Properties predicted by machine learning for materials that may not exist (not calculations):

With ML-r2SCAN, we obtain for Ca3In3RhSi2 in No. 189 a formation energy from the elements of -0.6 eV per atom.

Calculations on O3STi4 in No. 8 with ML-r2SCAN yield a formation energy from the elements of -2.4 eV per atom.

With ML-r2SCAN, we obtain for BaO12Sr3Ti4 in No. 107 a formation energy from the elements of -3.5 eV per atom.

Calculations on B12Hf7Ni41Sr in No. 6 with ML-r2SCAN yield a formation energy from the elements of -0.4 eV per atom.

With ML-r2SCAN, we obtain for K14Hf7SiO23 in Cmc21 a formation energy from the elements of -2.8 eV per atom.

With ML-r2SCAN, we obtain for B2CNdRh2 in No. 139 a formation energy from the elements of -0.6 eV per atom.

Calculations on C8H3NOS2 in No. 14 with ML-r2SCAN+rVV10 yield a formation energy from the elements of 0.1 eV per atom.

Calculations on GeMg12Te16Zn3 in No. 217 with ML-HSEsol yield a formation energy from the elements of -0.8 eV per atom.

Calculations on CaRh6Sb in No. 225 with ML-r2SCAN yield a formation energy from the elements of -0.2 eV per atom.

With ML-r2SCAN, we obtain for B8O2Sc5V in No. 10 a formation energy from the elements of -1.5 eV per atom.

With ML-r2SCAN, we obtain for Ba3N3Np2O4 in No. 1 a formation energy from the elements of -2.4 eV per atom.

With ML-PBEsol, we obtain for TaNbMoC3 in C2/m a formation energy from the elements of -0.4 eV per atom.

Calculations on Ni2IrSi in Fmmm with ML-r2SCAN yield a formation energy from the elements of -0.4 eV per atom.

Calculations on FeHfO4Zn in No. 91 with ML-r2SCAN+U yield a formation energy from the elements of -2.5 eV per atom.

Calculations on C3Hf8La4O14 in No. 225 with ML-r2SCAN+rVV10 yield a formation energy from the elements of -3.1 eV per atom.

Calculations on B6NbYZr in No. 166 with ML-r2SCAN yield a formation energy from the elements of -0.9 eV per atom.